crystal  space group  case  method  result
Cd7Cl2F12  P-6  -  ML-r2SCAN and HSE06  static dielectric constant ε0 10.8
Al13TiO7N9  Pm  (12-2) surface  ML-r2SCAN+rVV10  ionisation energy 3.48 eV